Machine-learning estimates, not calculations

crystal & symmetry & system & functional & result \\
\hline
tetragonal SrTiO3 & - & N_i [+5] & ML-HSE06 & migration barrier 1.75 eV \\
ZnO & P63mc & interstitial nickel diffusion, wurtzite, charge +1 & ML-predicted r2SCAN & activation energy for migration 0.48 eV \\
ZrN & - & Fe_Zr-V_Zr pair, rock-salt & surrogate r2SCAN & migration enthalpy 3.4 eV \\
monoclinic ZrO2 & - & Zn interstitial carrying total charge 0 & estimated HSE06 & migration barrier 2.14 eV \\
TaN & P-6m2 & vacancy-mediated hafnium diffusion, WC-type, on Ta's site, paired with a vacancy of Ta & estimated r2SCAN & diffusion barrier 4.09 eV \\
monoclinic HfO2 & - & +3 state of Co_i & ML-r2SCAN & long-range migration barrier 3.64 eV \\
Al2O3 & C2/m & O-site Te with an adjacent O vacancy [-2], θ-phase & ML-r2SCAN & migration energy 4.46 eV \\
SiC & P63mc & vanadium migration by the vacancy mechanism, 4H, on C's site, paired with a vacancy of C, charge +2 & ML-estimated HSE06 & migration barrier 5.13 eV \\
ZnS & F-43m & I migration by the vacancy mechanism, zinc-blende, on S's site, paired with a vacancy of S, charge +1 & ML-estimated HSE06 & hopping barrier for long-range diffusion 2.84 eV \\
litharge-type SnO & - & S in interstitial configuration in the +2 charge state & ML-estimated r2SCAN & diffusion barrier 1.13 eV \\
GaP & F-43m & O atom at an interstitial site [-2], zinc-blende & ML-r2SCAN & rate-limiting migration barrier 1.76 eV \\
BeO & P63mc & interstitial S carrying total charge 0, wurtzite & surrogate r2SCAN & rate-limiting migration barrier 1.51 eV \\
In2O3 & Ia-3 & C_int with charge 0, bixbyite & ML-predicted r2SCAN & migration barrier 2.07 eV \\
Si & Fd-3m & mobile interstitial Re with charge +3, diamond-cubic & ML-r2SCAN & migration barrier 1.5 eV \\
Si3N4 & P63/m & Se hopping via vacancies, β-phase, on N's site, paired with a vacancy of N, charge 0 & ML-predicted r2SCAN & long-range migration barrier 5.14 eV \\
Ga2O3 & - & He_int in the 0 charge state, β-phase & ML-r2SCAN & hopping barrier for long-range diffusion 0.38 eV \\
zinc-blende GaSb & - & -1 state of Lu(Ga) diffusing via V(Ga) & ML-estimated r2SCAN & migration barrier 1.97 eV \\
Cu2O & - & Bi(i)^+1, cuprite & ML-predicted r2SCAN & rate-limiting migration barrier 0.54 eV \\